Machine-learning estimates, not calculations

Crystal, Theory, Remark, Work of separation [J/m2]
cubic Mo3Ge(111) with a hexagonal Tm(10-11) overlayer, ML-r2SCAN+rVV10, -, 3.74
Cmcm NbB(010) on P6/mmm LaZn5(11-21), ML-r2SCAN+rVV10, -, 3.27
cubic Cu3VS4(110) with a cubic TaIr3(110) overlayer, ML-r2SCAN+rVV10, this method failed a lab check: work of separation, 2.61
hexagonal Mg(10-10) with an orthorhombic HfSi2(010) overlayer, ML-r2SCAN+rVV10, -, 2.19
Fm-3m HoTe(100) on Fm-3m PbSe(100), ML-r2SCAN+rVV10, this method failed a lab check: work of separation, 1.02
Cmcm Pd3S(111) on C2/m As2Te3(201), ML-r2SCAN+rVV10, this method failed a lab check: work of separation, 1.72
monoclinic Ba2Bi2O5(10-1) with a hexagonal YB2(11-20) overlayer, ML-r2SCAN+rVV10, this method failed a lab check: work of separation, 1.81
cubic ZnS(110) with a hexagonal NbN(10-10) overlayer, ML-r2SCAN+rVV10, this method failed a lab check: work of separation, 0.35
cubic TbHg(110) with a hexagonal AlB2(0001) overlayer, ML-r2SCAN+rVV10, -, 3
P6/mmm LaCu2(10-11) on Fm-3m Cu(111), ML-r2SCAN+rVV10, -, 2.62
CaCu5-type YCo5(10-10) with a cubic SrTl(100) overlayer, ML-r2SCAN+rVV10, -, 2.72
Os(0001) on V-ended V3Si(001) (A15 structure), ML-r2SCAN+rVV10, "this method has passed no lab check, and failed one on pairs that react", 5.12